Surrogate-model predictions

## α-Al2O3 in R-3c, Ga on Al's site next to La on Al's site
ML-estimated DFT-HSE06 results
association energy (Ga_Al^0 + La_Al^0 ⇌ (Ga_Al–La_Al)^0, energy released on pairing): 0.1 eV

## 4H-silicon carbide, complex of C-site N and C-site Te
estimated DFT-HSE06 results
association energy (N_C^+ + Te_C^2+ ⇌ (N_C–Te_C)^3+, energy released on pairing): -0.7 eV